Machine-learning estimates, not calculations

## GaInO$_4$Zn [P2/m], Si–Cr complex (Si$_{Ga}$–Cr$_{i}$), chemically ordered alloy
ML-predicted HSE06 results
binding energy E$_b$ for (Si$_{Ga}$-Cr$_{i}$)$^{3+}$ from Si$_{Ga}^{+}$ + Cr$_{i}^{2+}$ (energy released on pairing): -0.59 eV

## hexagonal La$_2$O$_3$ [P-3m1], W–F complex (W$_{La}$–F$_{i}$)
estimated HSE06 results
binding energy E$_b$ for (W$_{La}$-F$_{i}$)$^{+}$ from W$_{La}^{2+}$ + F$_{i}^{-}$ (energy released on pairing): 0.67 eV

## CdTe, Sr–Y complex (SrCd–YCd)
ML-HSE06 results
binding energy E$_b$ for neutral defects (energy released on pairing): 0 eV

## quartz (O$_2$Si) [P3$_2$21], Mg–vacancy complex (MgSi–VSi)
estimated HSE06 results
binding energy E$_b$ for Fermi level in the middle of the gap (energy released on pairing): 2.12 eV

## wurtzite AlN [P63mc], Te on N's site next to interstitial Co
ML-estimated HSE06 results
binding energy E$_b$ for (Te$_{N}$-Co$_{i}$)$^{2+}$ from Te$_{N}^{+}$ + Co$_{i}^{+}$ (energy released on pairing): -0.31 eV

## diamond cubic Si [Fd-3m], interstitial Cl next to interstitial F
ML-HSE06 results
binding energy E$_b$ for Fermi level in the middle of the gap (energy released on pairing): 0.87 eV

## cubic AsB, Cd–P complex (CdB–PAs)
estimated HSE06 results
binding energy E$_b$ for (Cd$_{B}$-P$_{As}$)$^{0}$ from Cd$_{B}^{0}$ + P$_{As}^{0}$ (energy released on pairing): 0.54 eV

## hexagonal BN, Al–O complex (AlB–ON)
estimated HSE06 results
binding energy E$_b$ for Fermi level at the conduction band minimum (energy released on pairing): 3.16 eV

## ordered Hf$_{0.5}$Zr$_{0.5}$O$_2$ [Pc], K–Fe complex (K$_{Zr}$–Fe$_{i}$), chemically ordered alloy
ML-predicted HSE06 results
binding energy E$_b$ for (K$_{Zr}$-Fe$_{i}$)$^{2-}$ from K$_{Zr}^{3-}$ + Fe$_{i}^{+}$ (energy released on pairing): 0.95 eV

## AlAs, La–Nb complex (LaAl–NbAl)
estimated HSE06 results
binding energy E$_b$ for (La$_{Al}$-Nb$_{Al}$)$^{2+}$ from La$_{Al}^{0}$ + Nb$_{Al}^{2+}$ (energy released on pairing): 0.14 eV

## rutile GeO2 [P42/mnm], S on O's site next to Ta on Ge's site
estimated HSE06 results
binding energy E$_b$ for (S$_{O}$-Ta$_{Ge}$)$^{+}$ from S$_{O}^{0}$ + Ta$_{Ge}^{+}$ (energy released on pairing): -0.22 eV

## OZn, Cu–Ni complex (Cu$_{Zn}$–Ni$_{i}$)
ML-estimated HSE06 results
binding energy E$_b$ for (Cu$_{Zn}$-Ni$_{i}$)$^{0}$ from Cu$_{Zn}^{0}$ + Ni$_{i}^{0}$ (energy released on pairing): 0.97 eV

## rutile SnO2 [P42/mnm], Ga on Sn's site next to Zr on Sn's site
ML-predicted HSE06 results
binding energy E$_b$ for (Ga$_{Sn}$-Zr$_{Sn}$)$^{0}$ from Ga$_{Sn}^{0}$ + Zr$_{Sn}^{0}$ (energy released on pairing): 0.28 eV

## β-Ga2O3 [C2/m], In on Ga's site next to interstitial Li
ML-HSE06 results
binding energy E$_b$ for (In$_{Ga}$-Li$_{i}$)$^{+}$ from In$_{Ga}^{0}$ + Li$_{i}^{+}$ (energy released on pairing): 0.03 eV

## cuprite Cu$_2$O, As–Ga complex (AsCu–GaCu)
estimated HSE06 results
binding energy E$_b$ for (As$_{Cu}$-Ga$_{Cu}$)$^{2+}$ from As$_{Cu}^{+}$ + Ga$_{Cu}^{+}$ (energy released on pairing): -0.02 eV

## α-Al$_2$O$_3$ [R-3c], As–F complex (As$_{O}$–F$_{i}$)
ML-estimated HSE06 results
binding energy E$_b$ for (As$_{O}$-F$_{i}$)$^{-}$ from As$_{O}^{0}$ + F$_{i}^{-}$ (energy released on pairing): 0.63 eV